Estimates from a network trained on simulations for known or invented materials:

formula	theory	mass per unit volume [g/cm³]
amorphous Ge26Si10Te64	an ML model of a learned potential	4.98
amorphous Sb66La34 oxynitride with 8% N	an ML model of a learned potential	5.29